Machine-learning estimates (not first-principles results):

ML-r2SCAN+rVV10 run on Sr₃In₂P₄ (C2/c) finished: universal anisotropy index A^U = 0.53
ML-r²SCAN run on Sr₂NiPt₃Sc₄ (P4̄m2) finished: Debye characteristic temperature = 205 K